| crystal | symmetry | functional | conduction-band effective mass parallel to the ab plane [m0] |
|---|---|---|---|
| Cs₃Ac₂Br₉ | #164 | ML-r2SCAN+rVV10 | 0.5 |
| sodium peroxide (Na₂O₂) | #160 | ML-r2SCAN | 1.0 |
| Sn₇Br₂F₁₂ | #174 | ML-r2SCAN | 2.4 |
| MnS2O6Cl2 | P-3 | ML-r2SCAN+rVV10 | 4 |
| HgCsInF₆ | #102 | ML-r2SCAN | 0.6 |
| SnCaTe₂ | #122 | ML-r2SCAN+rVV10 | 0.5 |
| RbLiIrBr₆ | #149 | ML-r2SCAN+rVV10 | 9 |
| Rb3Nb(AsO4)2 | P-3m1 | ML-r2SCAN+U | 1.2 |